| compound | symmetry | case | method | remark | result |
|---|---|---|---|---|---|
| SbPS3 | P2_1/c, no. 14 | (1 0 -1) surface plane | ML-r²SCAN+rVV10 | - | valence band maximum below the vacuum level 6.08 eV |
| amorphous Ta–Sc–O (23.3 at.% Ta, 7.4 at.% Sc and 69.3 at.% O) | - | - | ML-r²SCAN with HSE06's shift | a learned potential made the glass; this method failed a lab check | predicted Tauc optical gap 4.75 eV |
| NaTi2Au3 | P-3m1, no. 164 | (01-12) surface plane | ML-r2SCAN | - | work function φ 3.68 eV |
| Na(110) on ZnO(11−20) (wurtzite structure) | - | - | ML-r²SCAN+rVV10 | this method failed a lab check | work of separation (WoS) 1.00 J/m² |
| NaTl2In3Cl6 | C2/m, no. 12 | (2 0 -1) surface plane, from the bulk band edges | ML-HSE06 | - | valence band maximum below the vacuum level 5.23 eV |
| amorphous Sb21Ge22Ag4Se53 | - | - | ML-r²SCAN+rVV10 | a learned potential made the glass | dens. 5.09 g/cm³ |
| amorphous Si–Sc–O (27.6 at.% Si, 6.9 at.% Sc and 65.5 at.% O) | - | - | an ML model of a learned potential | - | dens. 2.39 g/cm³ |
| InP | P6_3mc, no. 186 | In/P site exchange, charge: 0 | ML-r2SCAN | - | total energy change on exchanging the positions of two nearby atoms 3.72 eV |
| NaLi2Bi3O6 | C2/m, no. 12 | - | ML-r2SCAN | - | conduction-band effective mass 0.49 m0 |
| LiGdV2O7 | P-3m1, no. 164 | - | ML-r2SCAN | - | optical permittivity ε_opt 3.62 |
| HfNi/SiO2 stack | - | - | ML-r2SCAN | a learned potential made the glass | work of separation W_sep without relaxation 2.29 J/m² |
| ZnSbSe | P2_13, no. 198 | neutral V_{Sb}, Sb-rich | ML-r2SCAN | - | formation energy 0.73 eV |